Surrogate-model predictions

Interstitial Ca diffusion in SiC (F-43m) (3C, charge +2) was studied in ML-estimated r2SCAN, where its migration barrier equals 2.28 eV.